Formula  Symmetry  Method  Electronic permittivity
ZrOSe  #198  ML-r2SCANh  7.60
pyrochlore Gd2Mo2O7  -  ML-r2SCAN+U and HSE06  5.54
C10H13ClO2  P21  ML-r2SCAN  2.62
Cs2KHoF6  #14  ML-r2SCAN  2.14
ordered Hg0.5Zn0.5S  #26  ML-HSE06  6.20
Na2SnF6  #136  ML-HSE06  1.86
YAsO4  #13  ML-r2SCAN  3.88
Ca2SbO2(AsO4)  #63  ML-HSE06  3.31